Estimates from a network trained on simulations for real and hypothetical materials.

## CaBa6Cu6 (space group Immm)
ML-DFT-r2SCAN results
incompressibility: 18 GPa

## Ga2CuSi7Ir2 (space group P3, no. 143)
ML-DFT-r2SCAN results
incompressibility: 135 GPa

## Ca4URu3O16 (space group P21/c)
ML-DFT-r2SCAN results
incompressibility: 97 GPa

## CrCoAl12 (space group Amm2, no. 38)
ML-DFT-r2SCAN results
incompressibility: 108 GPa

## TaTi4VGe4 (space group P3, no. 143)
ML-DFT-PBEsol results
incompressibility: 160 GPa

## MgRuPtSn (space group P63mc, no. 186)
ML-DFT-r2SCAN results
incompressibility: 147 GPa

## LiTlRhSbO6 (space group R3, no. 146)
ML-r²SCAN+rVV10 results
incompressibility: 151 GPa

## ZrZnIn5 (space group P4/mmm)
ML-DFT-r2SCAN results
incompressibility: 65 GPa

## Pu3FeNiGe3Cl4 (space group Amm2, no. 38)
ML-DFT-r2SCAN results
incompressibility: 49 GPa

## Dy2Si7Pd2Rh3 (space group P-6m2, no. 187)
ML-DFT-r2SCAN results
incompressibility: 158 GPa

## Li8Cu3ZnGe4 (space group Pmn21)
ML-r²SCAN+rVV10 results
incompressibility: 64 GPa

## SrNiZnGe2 (space group I-4m2, no. 119)
ML-DFT-r2SCAN results
incompressibility: 79 GPa

## Y3Ta12Al (space group Fm-3m, no. 225)
ML-DFT-r2SCAN results
incompressibility: 138 GPa

## La6PdAg2 (space group Amm2)
ML-DFT-r2SCAN results
incompressibility: 40 GPa

## Ti3WS6 (space group Fmmm, no. 69)
ML-DFT-PBEsol results
incompressibility: 100 GPa

## ordered Sb2Se2.5S0.5 (space group P-6m2, no. 187)
ML-r²SCAN+rVV10 results
incompressibility: 33 GPa